Estimated by a model fitted to DFT

formula; functional; remark; result
CdZnTe2 (001) [zincblende (100)]/NaF (100) stack; estimated r2SCAN+rVV10; -; work of separation per unit area 0.4 J m⁻²
perovskite CaSnO3 (001)/CuPN2 (100) stack; estimated r2SCAN+rVV10; -; work of separation per unit area 1.7 J m⁻²
Fm-3m VN(100) on P63/mmc PdTe(0001); estimated r2SCAN+rVV10; -; work of separation per unit area 1.5 J m⁻²
hexagonal C (0001)/Ti3Al (0001) stack; estimated r2SCAN+rVV10; -; work of separation per unit area 1.4 J m⁻²
Ir2Si (100)/Sr2Si (001) stack; estimated r2SCAN+rVV10; this method failed a lab check: work of separation; work of separation per unit area 2.6 J m⁻²
LiTl (111)/Nb4AlC3 (0001) stack; estimated r2SCAN+rVV10; -; work of separation per unit area 2.5 J m⁻²
Cmcm NiB(111) on R-3m SmSI(0001); estimated r2SCAN+rVV10; this method failed a lab check: work of separation; work of separation per unit area 0.3 J m⁻²
AlF3 (10-11)/NaNO3 (0001) stack; estimated r2SCAN+rVV10; -; work of separation per unit area 0.8 J m⁻²
I4/mmm TaNi2(001) on Imma Zn2SnO4(001) [spinel (100)]; estimated r2SCAN+rVV10; this method failed a lab check: work of separation; work of separation per unit area 2.5 J m⁻²
P4/mmm TaRu(110) on P-62m TaN(10-10); estimated r2SCAN+rVV10; -; work of separation per unit area 4.7 J m⁻²
I4/mcm Ir3Si(101) on Cmce KO(111); estimated r2SCAN+rVV10; this method failed a lab check: work of separation; work of separation per unit area 0.7 J m⁻²
Fd-3m SrPd2(111) on P4/mmm MnIr(112); estimated r2SCAN+rVV10; -; work of separation per unit area 2.6 J m⁻²
Ni3N (0001)/NbRh3 (111) stack; estimated r2SCAN+rVV10; -; work of separation per unit area 5.1 J m⁻²
Fm-3m Ir(110) on F-43m SiGe(110); estimated r2SCAN+rVV10; this method failed a lab check: work of separation; work of separation per unit area 4.9 J m⁻²
Nb3Al2C (110)/Re (10-11) stack; estimated r2SCAN+rVV10; -; work of separation per unit area 4.8 J m⁻²
Pmc21 InGaN2(010) [wurtzite (10-10)] on P63mc ZnO(0001)B; estimated r2SCAN+rVV10; -; work of separation per unit area 2.3 J m⁻²
V3Si (111)/YNi2 (111) stack; estimated r2SCAN+rVV10; -; work of separation per unit area 3.4 J m⁻²
YP (100)/Pt2Si (100) stack; estimated r2SCAN+rVV10; -; work of separation per unit area 2 J m⁻²
V (110)/La2O2Te (102) stack; estimated r2SCAN+rVV10; this method failed a lab check: work of separation; work of separation per unit area 1.5 J m⁻²
Ti5Si3 (0001)/hexagonal Si3N4 (0001) stack; estimated r2SCAN+rVV10; this method failed a lab check: work of separation; work of separation per unit area 3.8 J m⁻²
MgAg (111)/CrSb (0001) stack; estimated r2SCAN+rVV10; -; work of separation per unit area 1.9 J m⁻²
Dy2O2Te (101)/trigonal La2O3 (0001) stack; estimated r2SCAN+rVV10; -; work of separation per unit area 1.1 J m⁻²
Sr(111) on TiSi2(001) (C49 structure); estimated r2SCAN+rVV10; this method has passed no lab check, and failed one on pairs that react; interface separation energy 1.5 J m⁻²
Pm-3m SrMg(110) on I41/amd TiO2(112); estimated r2SCAN+rVV10; this method failed a lab check: work of separation; work of separation per unit area 1.5 J m⁻²
TiSi2 (001) (Cmcm)/NaH (100) stack; estimated r2SCAN+rVV10; this method failed a lab check: work of separation; work of separation per unit area 0.8 J m⁻²
YGe3 (010)/AgLaOS (001) stack; estimated r2SCAN+rVV10; this method failed a lab check: work of separation; work of separation per unit area 2.3 J m⁻²
cubic CdS (110)/Rh2S3 (010) stack; estimated r2SCAN+rVV10; -; work of separation per unit area 1 J m⁻²
FeCo (110)/Ga (111) stack; estimated r2SCAN+rVV10; -; work of separation per unit area 3.5 J m⁻²
Ta2Se (001)/HoMg (100) stack; estimated r2SCAN+rVV10; -; work of separation per unit area 1.6 J m⁻²
YH2 (111)/Zr3O (11-23) stack; estimated r2SCAN+rVV10; -; work of separation per unit area 2.1 J m⁻²
YbSi2 (11-21)/NbIr3 (100) stack; estimated r2SCAN+rVV10; -; work of separation per unit area 5.1 J m⁻²
YAg (100)/BaBr2 (100) stack; estimated r2SCAN+rVV10; this method failed a lab check: work of separation; work of separation per unit area 0.7 J m⁻²